Properties predicted by machine learning for possibly hypothetical materials (not calculations)

Compound & Symmetry & System & Method & Remark & Result \\
\hline
triclinic La2SnTe2O2 & #2 & - & ML-r²SCAN+rVV10 & - & heat of formation -2.41 eV/atom \\
Pd(100)/1L MoS2 & - & - & ML-r²SCAN+rVV10 with HSE06 band edges & this method failed a lab check & n-type Schottky barrier 0.94 eV \\
Si(110) covered by Mn5Si3, with segregated As & - & - & ML-r²SCAN with HSE06 band edges & this method failed a lab check & n-type Schottky barrier 0.31 eV \\
Ru in Mo at 650 K & - & - & ML-r2SCAN meta-GGA & - & segregation free energy at grain boundaries (ΔF_seg) -0.95 eV \\
amorphous Si71Li15Mo14 oxide & - & - & ML-r2SCAN meta-GGA & a learned potential made the glass & static relative permittivity 5.30 \\
In0.9375Ga0.0625As0.9375Sb0.0625/AlSb0.8125As0.1875 heterostructure grown on GaAs(001) & - & - & ML-HSE06 + SOC & this method failed a lab check & VBM of the first layer relative to the second layer -0.14 eV \\
amorphous Se50Al29Y21 oxynitride with 25% N & - & - & an ML model of a learned potential & - & ρ 4.14 g/cm3 \\
orthorhombic Cr3Sn2P3Se12S & #62 & - & ML-r²SCAN+rVV10 & - & hole effective mass 2.04 m0 \\
Sb(01-12)/1L MoSSe (Se side down) & - & - & ML-r²SCAN+rVV10 & - & unrelaxed work of adhesion 0.36 J/m^2 \\
orthorhombic TlAuS & #61 & - & ML-r2SCAN meta-GGA & - & effective mass of electrons 0.32 m0 \\
rhombohedral Cu3Zn(OH)6Cl2 & #166 & - & ML-r2SCAN meta-GGA & - & bulk modulus B0 60 GPa \\
orthorhombic BaCuYPo2Se & #63 & point defect N_Se & ML-r²SCAN+rVV10 with HSE06 band edges & further charges may be stable & acceptor ionization energy (-/0) 0.00 eV \\